Properties predicted by machine learning for real and hypothetical materials:

[ML-r²SCAN] LaFe₃SnIrPd₄ (No. 71): intraband plasma frequency = 3.25 eV
[ML-r²SCAN, from the Fermi surface] Nb₂AlRh (No. 38): average Drude plasma frequency = 4.34 eV